Surrogate-model predictions

With ML-r²SCAN+rVV10, we obtain for a film of fcc Cu(110) on orthorhombic MoGe2(100) a work of separation per unit area of 3.19 J/m².